Formula  Functional  γ_int [J/m²]
Y/BAs(001) Schottky junction  ML-r²SCAN  -2.08
Sc5Si3 on CdS(10-10)  ML-r²SCAN  -1.38
NbIr3 on SiGe(110)  ML-r²SCAN  0.46
Re/diamond(110) Schottky junction  ML-r²SCAN  4.10
Mg/AlP(001) Schottky junction  ML-r²SCAN  0.23
ZrSi/ZnO(0001) Schottky junction  ML-r²SCAN  -2.32
PdH on BeTe(110)  ML-r²SCAN  0.06
CoGa/SiGe(100) Schottky junction  ML-r²SCAN  0.65
Zr₃Ga₂/Si(110) Schottky junction, with segregated Bi  ML-r²SCAN  0.36
TaB2 on ZnS(001)  ML-r²SCAN  0.80
IrGa on ZnO(10-10)  ML-r²SCAN  0.89
YIn on H-terminated diamond(111)  ML-r²SCAN  -0.04
Pt₂Te₃/ZnTe(001) Schottky junction  ML-r²SCAN  0.75
YPt₃/AlGaN₂(0001̄) Schottky junction  ML-r²SCAN  1.42
Ag₃In/InAlP₂(001) Schottky junction  ML-r²SCAN  0.66
LaZn/c-BN(001) Schottky junction  ML-r²SCAN  2.46
ZrGe₂/InAlAs₂(110) Schottky junction  ML-r²SCAN  0.58
RhTe₂/Si(111) Schottky junction  ML-r²SCAN  0.18
HfMo2 on O-terminated diamond(110)  ML-r²SCAN  -2.80
Pd2B on In2AsP(001)  ML-r²SCAN  0.46
ErAs/BeTe(001) Schottky junction  ML-r²SCAN  0.35
NiAs₂/CdSe(101̄0) Schottky junction  ML-r²SCAN  1.03
ScGe/diamond(111) Schottky junction  ML-r²SCAN  2.62
PdCoO₂/ZnO(0001) Schottky junction  ML-r²SCAN  -0.12
V₃Pd/Si(110) Schottky junction  ML-r²SCAN  -0.02
LaPt5 on BAs(001)  ML-r²SCAN  0.44
V3Ge on InP(110)  ML-r²SCAN  0.55
TaPd₂/ZnTe(001) Schottky junction  ML-r²SCAN  0.90
Sc₂Pt/ZnO(0001) Schottky junction  ML-r²SCAN  -5.53
ZrNi₂Ga/Si(110) Schottky junction  ML-r²SCAN  0.07
TiGa₃/InAlP₂(110) Schottky junction  ML-r²SCAN  0.95
NbCrN/AlGaN₂(101̄0) Schottky junction  ML-r²SCAN  0.37